Machine-learning estimates, not calculations

With ML-r²SCAN+rVV10, we obtain for P63/mmc Ti2GaN(10-10) on R3m GeTe(11-20) (remark: this method failed a lab check: work of separation) a work of separation of 1.25 J/m².
With ML-r²SCAN+rVV10, we obtain for TiRe(110) [Pm$\bar{3}$m] covered by Cr$_{2}$AlC(0001) [P6$_{3}$/mmc] a work of separation of 5.99 J/m².
With ML-r²SCAN+rVV10, we obtain for ZrTe$_{5}$(010) [Cmcm] covered by PtTe$_{2}$(0001) [P$\bar{3}$m1] a work of separation of 0.27 J/m².
Calculations on MgSe$_{2}$(110) [Pa$\bar{3}$] covered by BAs(110) [F$\bar{4}$3m] with ML-r²SCAN+rVV10 yield a work of separation of 0.77 J/m².
Calculations on CuPd(110) on top of Sr-terminated SrMoO$_{3}$(001) (cubic perovskite structure) with ML-r²SCAN+rVV10 (remark: this method has passed no lab check, and failed one on pairs that react) yield a work of separation of 1.53 J/m².
Calculations on RbI(110) [Fm$\bar{3}$m] covered by NaBr(100) [Fm$\bar{3}$m] with ML-r²SCAN+rVV10 yield a work of separation of 0.2 J/m².
Calculations on P4/nmm TaMoN(001) on I-4 ZnGa2Te4(100) with ML-r²SCAN+rVV10 (remark: this method failed a lab check: work of separation) yield a work of separation of 0.69 J/m².
With ML-r²SCAN+rVV10, we obtain for MnAs(10$\bar{1}$1) [P6$_{3}$/mmc] covered by V$_{3}$B$_{4}$(001) [Immm] a work of separation of 3.25 J/m².
With ML-r²SCAN+rVV10, we obtain for Pm-3m Ni3Ge(110) on P213 FeSi(110) (remark: this method failed a lab check: work of separation) a work of separation of 4.59 J/m².
With ML-r²SCAN+rVV10, we obtain for R-3m RbLaSe2(10-14) on Fmmm Rb2P3(001) a work of separation of 0.27 J/m².
Calculations on P63/mmc PtSn(10-11) on P-6m2 WC(10-10) with ML-r²SCAN+rVV10 yield a work of separation of 2.8 J/m².
With ML-r²SCAN+rVV10, we obtain for Ag$_{4}$SiO$_{4}$(110) [P4$_{2}$/n] covered by NdCd(111) [Pm$\bar{3}$m] (remark: this method failed a lab check: work of separation) a work of separation of 3.22 J/m².